Crystal, Space group, Functional, Elastic shear modulus [GPa]
Ca2K2NBrF2, R-3m, ML-r²SCAN, 27.1